rhombohedral TiSnO3 [R-3, rhombohedral], N atom occupying an O lattice site | an ML model of the study of a defect (r2SCAN+rVV10, against HSE06's band edges) (remark: further charges may be stable) | defect formation energy at mid-gap under the most favorable growth conditions: 1.26 eV
monoclinic bismuth pyrotitanate (Bi2Ti2O7) [C2/m, monoclinic], Nb interstitial | an ML model of the study of a defect (r2SCAN, against HSE06's band edges, with one trapped carrier's self-interaction removed) (remark: further charges may be stable) | defect formation energy at mid-gap under the most favorable growth conditions: 2.00 eV
hexagonal gallium telluride (GaTe) [P63/mmc, hexagonal], H interstitial, in the growth environment that most promotes this defect | ML-r2SCAN+rVV10 with HSE06 band edges (remark: further charges may be stable) | defect formation energy E^f for a mid-gap Fermi level: 1.56 eV
Sc2Te3 [Pnna], Se on Te's site, in the growth that favours it most | ML-r2SCAN with HSE06 band edges (remark: further charges may be stable) | defect formation energy E^f for a mid-gap Fermi level: 0.16 eV
Zn4Te3S [Pmm2], S on Te's site, in the growth that favours it most | ML-r2SCAN+rVV10 with HSE06 band edges (remark: further charges may be stable) | defect formation energy E^f for a mid-gap Fermi level: 0.07 eV
tetragonal copper gallium diselenide (CuGaSe2) [I-42d, tetragonal], In atom occupying a Ga lattice site, in the growth environment that most promotes this defect | ML-r2SCAN with HSE06 band edges (remark: further charges may be stable) | defect formation energy E^f for a mid-gap Fermi level: 0.09 eV
cubic ordered In0.75Ga1.25O3 [Ia-3d, cubic], Cu interstitial | an ML model of the study of a defect (r2SCAN, against HSE06's band edges) (remark: further charges may be stable) | defect formation energy at mid-gap under the most favorable growth conditions: 1.29 eV
orthorhombic Ca5Ga6O14 [Cmc21, orthorhombic], Pd atom occupying a Ga lattice site | an ML model of the study of a defect (r2SCAN, against HSE06's band edges) (remark: further charges may be stable) | defect formation energy at mid-gap under the most favorable growth conditions: 2.09 eV
fluorite calcium fluoride, Li atom occupying a Ca lattice site, in the growth environment that most promotes this defect | ML-r2SCAN with HSE06 band edges (remark: further charges may be stable) | defect formation energy E^f for a mid-gap Fermi level: -1.05 eV
tetragonal Ra2ZrSi6GeO18 [P42/m, tetragonal], Al atom occupying a Ge lattice site, in the growth environment that most promotes this defect | ML-r2SCAN with HSE06 band edges (remark: further charges may be stable) | defect formation energy E^f for a mid-gap Fermi level: -0.05 eV
cubic ordered Hg0.25Cd0.75S [P-43m, cubic], H interstitial | an ML model of the study of a defect (r2SCAN+rVV10, against HSE06's band edges) (remark: further charges may be stable) | defect formation energy at mid-gap under the most favorable growth conditions: 0.90 eV
cubic SrYb2O4 [Fd-3m, cubic], Sr vacancy defect, in the growth environment that most promotes this defect | ML-r2SCAN with HSE06 band edges (remark: further charges may be stable) | defect formation energy E^f for a mid-gap Fermi level: 1.69 eV
orthorhombic Y2TeSe2 [Immm, orthorhombic], native Te interstitial, in the growth environment that most promotes this defect | ML-r2SCAN+rVV10 with HSE06 band edges (remark: further charges may be stable) | defect formation energy E^f for a mid-gap Fermi level: 0.69 eV
tetragonal Cd4BeS5 [I-4, tetragonal], Mg atom occupying a Be lattice site, in the growth environment that most promotes this defect | ML-r2SCAN with HSE06 band edges (remark: further charges may be stable) | defect formation energy E^f for a mid-gap Fermi level: -0.01 eV
BaZrS3 [Pnma], Cl on S's site, in the growth that favours it most | ML-r2SCAN+rVV10 with HSE06 band edges (remark: further charges may be stable) | defect formation energy E^f for a mid-gap Fermi level: -0.60 eV
cubic calcium indate (CaIn2O4) [Fd-3m, cubic], H interstitial, in the growth environment that most promotes this defect | ML-r2SCAN with HSE06 band edges (remark: further charges may be stable) | defect formation energy E^f for a mid-gap Fermi level: 0.26 eV